At the ML-r²SCAN level, monoclinic CdLiKP2O7 in C2/c, monoclinic shows a C11 of 103 GPa.

According to ML-r2SCAN+rVV10, rhombohedral Bi3Sn4Rb4Sb3Te12O3 in R3m, rhombohedral has a C11 of 55 GPa.

According to ML-r²SCAN, Zn3Ta14B24 in P1 has a C11 of 560 GPa.

According to ML-r²SCAN, orthorhombic ScLu7B8C12 in Pnnm, orthorhombic has a C11 of 415 GPa.

According to ML-r²SCAN, TiNbSi in Fmmm has a C11 of 324 GPa.

According to ML-r²SCAN, tetragonal Zn2Pd2RhNi in P-4m2, tetragonal has a C11 of 251 GPa.

According to ML-r²SCAN, monoclinic Mg3CaSr2F12 in Cm, monoclinic has a C11 of 128 GPa.

At the ML-r²SCAN level, tetragonal Ir2MoTa in I4/mmm, tetragonal shows a C11 of 436 GPa.